Surrogate-model predictions

Calculations on chromium at an interstitial site next to lanthanum at the zirconium position (Crᵢ–La_Zr) in monoclinic zirconium oxide (space group P2₁/c) with surrogate DFT-HSE06 yield a binding energy (positive if they attract) (between neutral defects) of 3.72 eV. With estimated DFT-HSE06, we obtain for a native nitrogen interstitial next to a gallium vacancy (Nᵢ–V_Ga) in wurtzite gallium(III) nitride a binding energy (positive if they attract) (v_Ga(-2) + N_i(0) → v_Ga–N_i(-2)) of 3.19 eV. With ML-predicted DFT-HSE06, we obtain for phosphorus at the aluminum position next to gallium at the aluminum position (P_Al–Ga_Al) in sapphire (aluminium oxide) a binding energy (positive if they attract) (Ga_Al(0) + P_Al(+2) → Ga_Al–P_Al(+2)) of 0.07 eV. Calculations on zinc at the silicon position next to arsenic at the silicon position (Zn_Si–As_Si) in α-quartz silicon dioxide (space group P3₂21) with ML-DFT-HSE06 yield a binding energy (positive if they attract) (between neutral defects) of 4.25 eV. Calculations on Mo on Hf's site next to a vacancy of Si in HfSiO4 (space group I41/amd) with ML-estimated DFT-HSE06 yield a binding energy (positive if they attract) (Mo_Hf(0) + v_Si(-4) → Mo_Hf–v_Si(-4)) of 0.41 eV. With ML-predicted DFT-HSE06, we obtain for scandium at the silicon position next to chlorine at the carbon position (Sc_Si–Cl_C) in 4H-silicon carbide (space group P6₃mc) a binding energy (positive if they attract) (Cl_C(+3) + Sc_Si(-1) → Cl_C–Sc_Si(+2)) of 2.28 eV. With ML-estimated DFT-HSE06, we obtain for Ba on Al's site next to interstitial Ni in wurtzite AlN (space group P63mc) a binding energy (positive if they attract) (between neutral defects) of 2.22 eV. With ML-estimated DFT-HSE06, we obtain for Be on Zn's site next to W on Zn's site in zinc-blende ZnSe (space group F-43m) a binding energy (positive if they attract) (Be_Zn(0) + W_Zn(+1) → Be_Zn–W_Zn(+1)) of 0.12 eV. With ML-DFT-HSE06, we obtain for interstitial H next to interstitial Li in zinc-blende CdTe (space group F-43m) a binding energy (positive if they attract) (H_i(+1) + Li_i(+1) → H_i–Li_i(+2)) of -0.21 eV. Calculations on molybdenum at the zinc position next to gallium at the zinc position (Mo_Zn–Ga_Zn) in zinc telluride (space group F-43m) with surrogate DFT-HSE06 yield a binding energy (positive if they attract) (Ga_Zn(+1) + Mo_Zn(+1) → Ga_Zn–Mo_Zn(+2)) of -0.18 eV. Calculations on a vacancy of O next to interstitial Ni in cubic Sc2O3 (space group Ia-3) with surrogate DFT-HSE06 yield a binding energy (positive if they attract) (v_O(+1) + Ni_i(+1) → v_O–Ni_i(+2)) of 0.7 eV. Calculations on Sr on Ga's site next to interstitial Na in CuAu-I ordered InGaAs2 (space group P-4m2) (an ordered alloy) with estimated DFT-HSE06 yield a binding energy (positive if they attract) (Fermi level at the valence band's top) of 0.44 eV. With ML-DFT-HSE06, we obtain for a substitutional palladium atom next to a substitutional oxygen atom (Pd_Si–O_Si) in c-silicon a binding energy (positive if they attract) (O_Si(+1) + Pd_Si(+1) → O_Si–Pd_Si(+2)) of 1.55 eV. Calculations on tin at the boron position next to magnesium at the boron position (Sn_B–Mg_B) in boron nitride (space group F-43m) with ML-estimated DFT-HSE06 yield a binding energy (positive if they attract) (Mg_B(-1) + Sn_B(+1) → Mg_B–Sn_B(0)) of 0.6 eV. With ML-DFT-HSE06, we obtain for beryllium at an interstitial site next to yttrium at the hafnium position (Beᵢ–Y_Hf) in monoclinic hafnium dioxide (space group P2₁/c) a binding energy (positive if they attract) (Fermi level at the conduction band's bottom) of -0.18 eV. Calculations on beryllium at the hafnium position next to arsenic at the oxygen position (Be_Hf–As_O) in ordered Hf₀.₅Zr₀.₅O₂ (space group Pc) (an ordered alloy) with ML-DFT-HSE06 yield a binding energy (positive if they attract) (Fermi level at mid-gap) of 1.68 eV. Calculations on vanadium at an interstitial site next to arsenic at the selenium position in 2H-tungsten diselenide (space group P6₃/mmc) with ML-DFT-HSE06 yield a binding energy (positive if they attract) (As_Se(-1) + vanadium_i(+1) → As_Se–vanadium_i(0)) of 0.7 eV. Calculations on Mo on Ga's site next to Zr on Ga's site in beta-Ga2O3 (space group C2/m) with estimated DFT-HSE06 yield a binding energy (positive if they attract) (Mo_Ga(+1) + Zr_Ga(+1) → Mo_Ga–Zr_Ga(+2)) of -0.3 eV. Calculations on sodium at an interstitial site next to cobalt at an interstitial site (Naᵢ–Coᵢ) in α-quartz germanium oxide (space group P3₁21) with ML-estimated DFT-HSE06 yield a binding energy (positive if they attract) (Fermi level at mid-gap) of -0.55 eV. Calculations on copper at an interstitial site next to tantalum at the gallium position (Cuᵢ–Ta_Ga) in cubic gallium(III) arsenide with surrogate DFT-HSE06 yield a binding energy (positive if they attract) (Ta_Ga(+2) + Cu_i(+1) → Ta_Ga–Cu_i(+3)) of -0.39 eV. With estimated DFT-HSE06, we obtain for a substitutional tin atom next to a substitutional antimony atom (Sn_C–Sb_C) in carbon (space group Fd-3m) a binding energy (positive if they attract) (Fermi level at mid-gap) of -3.4 eV. With ML-predicted DFT-HSE06, we obtain for manganese at an interstitial site next to carbon at the copper position (Mnᵢ–C_Cu) in cuprite dicopper oxide a binding energy (positive if they attract) (C_Cu(+1) + Mn_i(+1) → C_Cu–Mn_i(+2)) of 1.36 eV. With ML-estimated DFT-HSE06, we obtain for Ge on Mo's site next to Sc on Mo's site in 2H-MoS2 (space group P63/mmc) a binding energy (positive if they attract) (between neutral defects) of 0.21 eV. With ML-estimated DFT-HSE06, we obtain for lithium at the aluminum position next to silver at the lanthanum position (Li_Al–Ag_La) in rhombohedral perovskite lanthanum aluminum oxide a binding energy (positive if they attract) (between neutral defects) of 1.07 eV.